Rough figures, taken from calculations and perturbed at random

| formula | system | functional | pairing energy for neutral defects (positive if bound) [eV] |
|---|---|---|---|
| GaN | P(N)–Sc(Ga) center | approximate HSE06 hybrid DFT | -0.14 |
| Si | Pt(Si)–F(i) center | approximate HSE06 hybrid DFT | 1.94 |